A fitted model's guesses for materials that may not exist (not simulated directly):

ML-DFT-r2SCAN predicts that InCuGeTe4 (I-4) has an electronic contribution to the dielectric constant from r2SCAN of 12.
ML-DFT-r2SCAN predicts that Ta2Ca3O8 (P21/m) has an ion-clamped dielectric constant of 3.6.